Learned estimates of DFT results for known or invented materials (not first-principles results).

Calculations on the Sc–Se exchange defect in hexagonal Sc₃BSe₆ in P6̄m2 (charge: 0) with ML-r²SCAN+rVV10 yield an energy to exchange two nearby atoms of 6.28 eV.